# Machine-learning estimates for known or invented materials (not calculations)

* interface of Hg0.25Zn0.5625Mg0.1875S0.5625Se0.25Te0.1875 with GaAs0.875Sb0.125 (substrate: GaAs(001)): ML-HSE06 with spin–orbit coupling (remark: this method failed a lab check) valence band offset of Hg0.25Zn0.5625Mg0.1875S0.5625Se0.25Te0.1875 with respect to GaAs0.875Sb0.125 -0.86 eV
* amorphous Ge14Sb11Se75: ML-r2SCAN (remark: a learned potential made the glass) DC dielectric constant 11.4
* rhombohedral Sb2Te3(0001)/cubic CsPbBr3(100): ML-r2SCAN+rVV10 (remark: this method failed a lab check) work of separation per unit area 0.26 J/m²
* PdMg14Sn (Amm2): ML-r2SCAN Drude plasma energy ħΩ_p 4.83 eV
* Zr3SiO8 (I-42m), (110) face: ML-r2SCAN E_surf 1.62 J/m²
* Na2LiVCl6 (R3): ML-r2SCAN+U+rVV10 conduction-band effective mass 16.5 m_e
* Mg8Zn3PdRh12 (Cmmm): ML-r2SCAN ΔH_f -0.44 eV/atom
* CaSm2Ge2 (I4/mmm), (103) surface: ML-RPBE CH3 adsorption energy (RPBE) 0.30 eV
* TeCaZn10 (Pmmm): ML-r2SCAN incompressibility 71 GPa
* Tm/InGaP2(001) Schottky junction: ML-r2SCAN specific interfacial energy -3.66 J/m²
* Mg2P2O7 (C2/m): ML-GW (G0W0 from r2SCAN) predicted bandgap 9.27 eV
* rock-salt PaN(110)/hexagonal CdS(0001)B, coincidence cell 2: ML-r2SCAN+rVV10 (remark: this method failed a lab check) work of separation per unit area 1.93 J/m²
* interface of In0.625Al0.375P with AlAs0.6875P0.3125 (substrate: GaP(110)): ML-HSE06 with spin–orbit coupling (remark: this method failed a lab check) conduction band offset of AlAs0.6875P0.3125 with respect to In0.625Al0.375P -0.02 eV
* PbBiFeO5 (C2/m), (11-1) face, from the bulk band edges: ML-r2SCAN ionization energy 5.70 eV
* P63/mmc LaSeF(0001) on P2/c YTaO4(001): ML-r2SCAN+rVV10 (remark: this method failed a lab check) work of separation per unit area 0.96 J/m²
* Sr2FeYO5 (Imma): ML-r2SCAN+U and HSE06 ε(0) 19.7